Estimates for ideal, clean interfaces

With estimated r2SCAN+rVV10, we obtain for P42/mnm MgF2(100) on C2/m BaBiO3(111) a work of separation of 1.16 J/m².
Calculations on Pd(001) on RuB2(210) (ruthenium diboride type) with estimated r2SCAN+rVV10 (remark: this method has passed no lab check, and failed one on pairs that react) yield a work of separation of 4.01 J/m².
With estimated r2SCAN+rVV10, we obtain for I4/mcm TiSb2(110) on Fm-3m Na2O(110) (remark: this method failed a lab check: work of separation) a work of separation of 0.97 J/m².
Calculations on an orthorhombic PtGe(001)/orthorhombic Sr3Sn2O7(100) junction with estimated r2SCAN+rVV10 (remark: this method failed a lab check: work of separation) yield a work of separation of 1.09 J/m².
With estimated r2SCAN+rVV10, we obtain for a tetragonal WSi2(101)/orthorhombic Sr2Sn(001) junction (remark: this method failed a lab check: work of separation) a work of separation of 1.64 J/m².
Calculations on a cubic ScAl3(100)/hexagonal Ti2InN(0001) junction with estimated r2SCAN+rVV10 yield a work of separation of 3.93 J/m².
Calculations on a cubic CdSe(111)A/tetragonal MnO2(100) junction with estimated r2SCAN+rVV10 yield a work of separation of 0.75 J/m².
With estimated r2SCAN+rVV10, we obtain for a trigonal Co2AlSi2(11-20)/orthorhombic YGe(111) junction a work of separation of 2.5 J/m².
With estimated r2SCAN+rVV10, we obtain for a cubic ScNi2(100)/tetragonal HfH2(112) junction a work of separation of 3.76 J/m².
Calculations on F-43m InP(110) on P4/nmm ThOS(001) with estimated r2SCAN+rVV10 yield a work of separation of 0.65 J/m².
With estimated r2SCAN+rVV10, we obtain for a tetragonal Hf2Si(001)/tetragonal CuGaSe2(110) junction (remark: this method failed a lab check: work of separation) a work of separation of 2.77 J/m².
With estimated r2SCAN+rVV10, we obtain for a tetragonal NbAs(103)/orthorhombic Ag2BaSnS4(100) junction (remark: this method failed a lab check: work of separation) a work of separation of 0.84 J/m².